Output of a DFT surrogate for materials that may not exist (not calculations).

When cubic ScIr in No. 221 is calculated with ML-DFT-r2SCAN (remark: without LO-TO splitting), the top optical phonon is 225 cm⁻¹.
We ran ML-r2SCAN+rVV10 with HSE06 band edges on hexagonal Ru(10$\bar{1}$1) on monoclinic B$_4$C(010) (remark: this method failed a lab check) and found that its electron barrier is 2.38 eV.
We ran ML-DFT-HSE06 on a (01$\bar{1}$)-oriented triclinic silver aluminum selenide surface in No. 2 (from the bulk band edges) and found that its ionization potential is 6.23 eV.
We ran ML-r2SCAN with HSE06 band edges on the Zr$_2$Ga/GaP(100) contact (remark: this method failed a lab check) and found that its electron barrier is 1.03 eV.
When the BaTi$_{0.25}$Hf$_{0.75}$O$_3$/NaSb$_{0.5}$Ta$_{0.5}$O$_3$ interface on Sr$_{0.5}$Ca$_{0.5}$TiO$_3$(001) is calculated with an ML model of a dielectric-dependent hybrid + SOC (remark: this method failed a lab check), the hole barrier from the first layer into the second is 0.63 eV.
We ran ML-DFT-r2SCAN on monoclinic Yb$_2$Pd$_6$In$_{13}$ in No. 12 and found that its energy of formation is -0.54 eV per atom.
We ran an ML model of a dielectric-dependent hybrid + SOC on the β-In$_{0.5}$Al$_{1.5}$O$_3$/β-AlGa$_{0.75}$In$_{0.25}$O$_3$ interface on β-Ga$_2$O$_3$(001) (remark: this method failed a lab check) and found that its electron barrier from the first layer into the second is -0.26 eV.
When MgCdGe in P4/nmm is calculated with ML-DFT-r2SCAN, the resistivity at 300 K is 41.2 μΩ cm.
When a (201)-oriented orthorhombic barium zinc fluoride surface in No. 62 is calculated with ML-DFT-r2SCAN, the ionization potential is 7.20 eV.
When Ta alloyed with K (T = 400 K) is calculated with ML-DFT-r2SCAN, the free energy of segregation to grain boundaries is -1.79 eV.
We ran ML-r2SCAN+rVV10 on monoclinic MgAl$_2$SiP$_4$ in No. 8 and found that its hole mass is 0.71 m_e.
We ran ML-DFT-r2SCAN on the interface between crystalline Al$_3$Mo and a-ZrO$_2$ (remark: a learned potential made the glass) and found that its unrelaxed work of separation is 2.09 J/m².
When Re in Ni at 550 K is calculated with ML-DFT-r2SCAN, the free energy of segregation to grain boundaries is -0.15 eV.
When the In$_{0.9375}$Ga$_{0.0625}$As$_{0.9375}$Sb$_{0.0625}$/Ga$_{0.6875}$In$_{0.3125}$Sb interface on InAs(001) is calculated with ML-HSE06 + SOC (remark: this method failed a lab check), the hole barrier from the first layer into the second is -0.65 eV.
We ran ML-r2SCAN with HSE06 band edges on Sc on Mo's site in Sc2MoO6 in P42/mnm (in the growth that favours it most) (remark: further charges may be stable) and found that its formation energy with Fermi level in mid gap is 2.98 eV.
When a Ni(100) contact to single-layer WSe$_2$ is calculated with ML-r2SCAN+rVV10 with HSE06 band edges (remark: this method failed a lab check), the electron barrier is 0.84 eV.
We ran ML-r2SCAN with HSE06 band edges on interstitial oxygen in monoclinic TbMgB$_5$O$_{10}$ in No. 14 (remark: further charges may be stable; 4f levels left out) and found that its transition level above valence band (+1/0) is 1.15 eV.
We ran ML-DFT-r2SCAN on orthorhombic Cu$_7$AgSn$_2$Ir$_4$ in No. 74 and found that its energy of formation is 0.01 eV per atom.
We ran ML-DFT-r2SCAN on Sc2(SiO3)3 in P63/m and found that its hole mass is 3.5 m_e.
When K(110) bonded to olivine-structured BeAl$_2$O$_4$(101) is calculated with ML-r2SCAN+rVV10 (remark: this method failed a lab check), the work of separation is 0.77 J/m².
When substitutional fluorine on the sulfur site in rhombohedral CdInAsS in No. 160 (Δμ at the growth limit of lowest defect ΔH$_f$) is calculated with ML-r2SCAN+rVV10 with HSE06 band edges (remark: further charges may be stable), the formation energy with Fermi level in mid gap is 0.81 eV.
We ran ML-DFT-r2SCAN on orthorhombic Y$_2$InSe in No. 63 and found that its predicted band gap is 0.00 eV.
We ran ML-r2SCAN+rVV10 on Sr2Ga2Sb8W7Se19 in P3 and found that its mean lattice thermal conductivity with one isotope of each element at 300 K by the Boltzmann equation in r2SCAN is 1.59 W/(m K).
When a (001)-oriented monoclinic NiPtTe$_4$ surface in No. 10 is calculated with ML-r2SCAN+rVV10, the surface energy is 0.35 J/m².